Estimated by a model fitted to DFT

[ML-r2SCAN+rVV10] TmTl(110) with an ErMg(100) overlayer: work of separation = 2.1 J/m²
[ML-r2SCAN+rVV10] GdGaO3(100) with a GdScO3(100) overlayer: work of separation = 3.2 J/m²
[ML-r2SCAN+rVV10] P-6m2 MoP(10-10) on P6/mmm ScB2(10-11): work of separation = 2.8 J/m²
[ML-r2SCAN+rVV10] KBr(110) with a Li2AgSb(110) overlayer: work of separation = 0.6 J/m²